Surrogate-model predictions

With surrogate HSE06 hybrid DFT, we obtain for the tin–vacancy pair moving on the carbon sublattice in 4H-SiC (space group P63mc, no. 186) (q=-1) a migration barrier of 5.04 eV.
With ML-predicted HSE06 hybrid DFT, we obtain for Be on Si's site next to Zr on Si's site in Si2N2O (space group Cmc21) an E_b for neutral defects (energy cost of separating the pair) of 0.81 eV.
Calculations on migration of the iodine interstitial in fluorite-type CaF2 (space group Fm-3m, no. 225) (q=-1) with estimated HSE06 hybrid DFT yield a migration barrier of 0.92 eV.
Calculations on Ta on Hf's site next to Te on O's site in monoclinic HfO2 (space group P21/c) with ML-estimated HSE06 hybrid DFT yield an E_b for neutral defects (energy cost of separating the pair) of 0.58 eV.
Calculations on a complex of interstitial chromium and a gallium atom occupying a silicon lattice site in zinc-blende SiGe (ordered alloy structure) with ML-estimated HSE06 hybrid DFT yield an E_b for neutral defects (energy cost of separating the pair) of 1.31 eV.
Calculations on a complex of interstitial copper and a silver atom occupying a zinc lattice site in zincite (ZnO) with ML-HSE06 hybrid DFT yield an E_b for (Ag(Zn)-Cu(i))²⁺ formed from Ag(Zn)⁰ + Cu(i)²⁺ (energy cost of separating the pair) of 0.52 eV.
Calculations on a complex of a silicon atom occupying a gallium lattice site and a silicon atom occupying a gallium lattice site in monoclinic Ga2O3 with estimated HSE06 hybrid DFT yield an E_b for (Si(Ga)-Si(Ga))²⁺ formed from Si(Ga)⁺ + Si(Ga)⁺ (energy cost of separating the pair) of -0.3 eV.
With estimated HSE06 hybrid DFT, we obtain for interstitial Cr next to interstitial In in InGaZnO4 (space group P2/m) (an ordered alloy) (remark: shallow levels aren't counted) a trap level E_t − E_v (0/+) of 2.96 eV.
Calculations on Fe on In's site next to Hf on In's site in bixbyite In2O3 (space group Ia-3) with estimated HSE06 hybrid DFT (remark: shallow levels aren't counted) yield a trap level E_t − E_v (0/+) of 2.04 eV.
Calculations on a complex of a magnesium atom occupying a lanthanum lattice site and an arsenic atom occupying an oxygen lattice site in A-La2O3 with estimated HSE06 hybrid DFT (remark: shallow levels aren't counted) yield a trap depth E_c − E_t (2+/4+) of 3.26 eV.
Calculations on Ga on Zr's site next to Sn on Zr's site in monoclinic ZrO2 (space group P21/c) with surrogate HSE06 hybrid DFT yield an E_b for (Ga(Zr)-Sn(Zr))²⁺ formed from Ga(Zr)⁺ + Sn(Zr)⁺ (energy cost of separating the pair) of 0.29 eV.
Calculations on migration of the aluminum interstitial in zircon-type ZrSiO4 (space group I41/amd, no. 141) (q=+1) with ML-r2SCAN meta-GGA yield a migration barrier of 1.38 eV.
With ML-estimated HSE06 hybrid DFT, we obtain for a complex of a molybdenum atom occupying a germanium lattice site and a gallium atom occupying a germanium lattice site in argutite (GeO2) an E_b for (Ga(Ge)-Mo(Ge))⁺ formed from Ga(Ge)⁻ + Mo(Ge)²⁺ (energy cost of separating the pair) of 0.98 eV.
With estimated HSE06 hybrid DFT, we obtain for a complex of an indium vacancy and a barium atom occupying an indium lattice site in CuAu-I ordered InGaAs2 (ordered alloy structure) an E_b for E_F at midgap (energy cost of separating the pair) of 0.77 eV.
Calculations on a complex of a tellurium atom occupying a nitrogen lattice site and a nickel atom occupying a gallium lattice site in α-GaN with estimated HSE06 hybrid DFT (remark: shallow levels aren't counted) yield a trap level E_t − E_v (0/+) of 1.02 eV.
With surrogate HSE06 hybrid DFT, we obtain for C on B's site next to Mg on B's site in h-BN (space group P63/mmc) an E_b for (C(B)-Mg(B))⁰ formed from C(B)⁺ + Mg(B)⁻ (energy cost of separating the pair) of 1.95 eV.